Estimated by a model fitted to DFT

YCuS2(100) [Pnma] on top of RuSb2(010) [Pnnm]
functional: ML-estimated r²SCAN+rVV10
work of separation: 0.5 J/m²

Cmcm Zr3AlN(021) on P42/mnm MgH2(110)
functional: ML-estimated r²SCAN+rVV10
remark: this method failed a lab check: work of separation
work of separation: 2.2 J/m²

Fddd Sc2Te3(001) on P-43m Cu3NbSe4(110)
functional: ML-estimated r²SCAN+rVV10
work of separation: 0.8 J/m²

Fm-3m Au(110) on R-3m PtTe(0001)
functional: ML-estimated r²SCAN+rVV10
work of separation: 1.3 J/m²

Immm V3B4(001) on Fd-3m MgRh2O4(100)
functional: ML-estimated r²SCAN+rVV10
remark: this method failed a lab check: work of separation
work of separation: 4.8 J/m²

Ti6Ge5(010) [Ibam] on top of LaCuO3(11-20) [R-3c]
functional: ML-estimated r²SCAN+rVV10
work of separation: 5 J/m²

HfMo2(111) [Fd-3m] on top of BeF2(10-10) [P3121]
functional: ML-estimated r²SCAN+rVV10
remark: this method failed a lab check: work of separation
work of separation: 1.4 J/m²

P63mc Ru7B3(10-10) on R-3c Ni3C(01-12)
functional: ML-estimated r²SCAN+rVV10
work of separation: 4.9 J/m²

I-4 Zr3Te(110) on Pm-3m TaIr3(100)
functional: ML-estimated r²SCAN+rVV10
work of separation: 5.8 J/m²

VRh3(100) [Pm-3m] on top of CuAlTe2(103) [I-42d]
functional: ML-estimated r²SCAN+rVV10
remark: this method failed a lab check: work of separation
work of separation: 2.8 J/m²

Cmmm Nb5B6(010) on P4/mbm Hf3Si2(100)
functional: ML-estimated r²SCAN+rVV10
work of separation: 4.3 J/m²

P63/mmc Ho(10-10) on Cmcm V2B3(111)
functional: ML-estimated r²SCAN+rVV10
work of separation: 3.8 J/m²

Zn(10-10) [P63/mmc] on top of BeO(0001)A [P63mc]
functional: ML-estimated r²SCAN+rVV10
remark: this method failed a lab check: work of separation
work of separation: 0.9 J/m²

Ir(001) coating on Nb2C(01−12)
functional: ML-estimated r²SCAN+rVV10
remark: this method has passed no lab check, and failed one on pairs that react
work of separation: 5 J/m²

CuSe2(010) [Pnnm] on top of ZrO2(001) [P42/nmc]
functional: ML-estimated r²SCAN+rVV10
remark: this method failed a lab check: work of separation
work of separation: 0.3 J/m²

PdCoO2(01-12) [R-3m] on top of LiZnN(110) [F-43m]
functional: ML-estimated r²SCAN+rVV10
remark: this method failed a lab check: work of separation
work of separation: 1.1 J/m²